- SrNiO2 (#166): ML-r²SCAN (remark: without LO-TO splitting) highest phonon wavenumber at q = 0 (without LO–TO splitting) 514 cm-1
- SiTeS (#12): ML-r2SCAN+rVV10 (remark: without LO-TO splitting) highest phonon wavenumber at q = 0 (without LO–TO splitting) 583 cm-1
- GaZn4Se8 (#166): ML-r²SCAN (remark: without LO-TO splitting) highest phonon wavenumber at q = 0 (without LO–TO splitting) 238 cm-1
- Sb2SeS4 (Pnma): ML-r²SCAN (remark: without LO-TO splitting) highest phonon wavenumber at q = 0 (without LO–TO splitting) 375 cm-1
- Ag4BrClF2 (#59): ML-r²SCAN (remark: without LO-TO splitting) highest phonon wavenumber at q = 0 (without LO–TO splitting) 283 cm-1
- NaSrFeF6 (#19): ML-r²SCAN (remark: without LO-TO splitting) highest phonon wavenumber at q = 0 (without LO–TO splitting) 553 cm-1
- SrF2 (strontium fluoride) (#225): ML-r²SCAN (remark: without LO-TO splitting) highest phonon wavenumber at q = 0 (without LO–TO splitting) 286 cm-1
- Ag4Au6C10F15 (P4mm): ML-r²SCAN (remark: without LO-TO splitting) highest phonon wavenumber at q = 0 (without LO–TO splitting) 1842 cm-1
- SrGe4(AsO4)6 (#148): ML-r²SCAN (remark: without LO-TO splitting) highest phonon wavenumber at q = 0 (without LO–TO splitting) 1010 cm-1
- In5Ge5Si5AsP4 (#31): ML-r2SCAN+rVV10 (remark: without LO-TO splitting) highest phonon wavenumber at q = 0 (without LO–TO splitting) 448 cm-1
- CsLiCl2 (#15): ML-r2SCAN+rVV10 (remark: without LO-TO splitting) highest phonon wavenumber at q = 0 (without LO–TO splitting) 423 cm-1
- Ga3BC4 (#8): ML-HSE (remark: without LO-TO splitting) highest phonon wavenumber at q = 0 (without LO–TO splitting) 1423 cm-1
- TmMgV2In3O10 (P2221): ML-r2SCAN+U (remark: without LO-TO splitting) highest phonon wavenumber at q = 0 (without LO–TO splitting) 698 cm-1
- NbO2F (niobium dioxyfluoride) (#9): ML-r²SCAN (remark: without LO-TO splitting) highest phonon wavenumber at q = 0 (without LO–TO splitting) 996 cm-1
- CaNb2O6 (calcium metaniobate) (#147): ML-r2SCAN+U+rVV10 (remark: without LO-TO splitting) highest phonon wavenumber at q = 0 (without LO–TO splitting) 789 cm-1
- Cu(SeCN)2 (P-1): ML-r2SCAN+rVV10 (remark: without LO-TO splitting) highest phonon wavenumber at q = 0 (without LO–TO splitting) 2251 cm-1
- LuScO3 (lutetium scandate) (#176): ML-PBE0 (remark: without LO-TO splitting) highest phonon wavenumber at q = 0 (without LO–TO splitting) 705 cm-1
- Y2W2O7 (#12): ML-r2SCAN+U (remark: without LO-TO splitting) highest phonon wavenumber at q = 0 (without LO–TO splitting) 773 cm-1
- Hf6Bi8IrPd7 (#5): ML-r²SCAN (remark: without LO-TO splitting) highest phonon wavenumber at q = 0 (without LO–TO splitting) 185 cm-1
- AgHfGeO5 (#8): ML-r²SCAN (remark: without LO-TO splitting) highest phonon wavenumber at q = 0 (without LO–TO splitting) 847 cm-1
- CaHfSi2O7 (#5): ML-r²SCAN (remark: without LO-TO splitting) highest phonon wavenumber at q = 0 (without LO–TO splitting) 1063 cm-1
- Ba3MoO6 (#2): ML-r²SCAN (remark: without LO-TO splitting) highest phonon wavenumber at q = 0 (without LO–TO splitting) 766 cm-1
- K2SiCl6 (#186): ML-r²SCAN (remark: without LO-TO splitting) highest phonon wavenumber at q = 0 (without LO–TO splitting) 443 cm-1
- KHF2 (potassium bifluoride) (#140): ML-r²SCAN (remark: without LO-TO splitting) highest phonon wavenumber at q = 0 (without LO–TO splitting) 1393 cm-1
- TbAsSe (#62): ML-r²SCAN (remark: without LO-TO splitting) highest phonon wavenumber at q = 0 (without LO–TO splitting) 212 cm-1
- Bi2SeSI2 (Pm): ML-r2SCAN+rVV10 (remark: without LO-TO splitting) highest phonon wavenumber at q = 0 (without LO–TO splitting) 267 cm-1
- Na2BeSiS4 (#82): ML-r²SCAN (remark: without LO-TO splitting) highest phonon wavenumber at q = 0 (without LO–TO splitting) 585 cm-1
- Y2Zn2S5 (#15): ML-r²SCAN (remark: without LO-TO splitting) highest phonon wavenumber at q = 0 (without LO–TO splitting) 370 cm-1
- IrSbSe (Pca21): ML-r²SCAN (remark: without LO-TO splitting) highest phonon wavenumber at q = 0 (without LO–TO splitting) 245 cm-1
- PbBiCrTiO6 (#146): ML-r2SCAN+U (remark: without LO-TO splitting) highest phonon wavenumber at q = 0 (without LO–TO splitting) 732 cm-1
- MgCd2Se2Te (#36): ML-r2SCAN+rVV10 (remark: without LO-TO splitting) highest phonon wavenumber at q = 0 (without LO–TO splitting) 290 cm-1
- Li2Cd2InCu3S6 (#62): ML-r²SCAN (remark: without LO-TO splitting) highest phonon wavenumber at q = 0 (without LO–TO splitting) 406 cm-1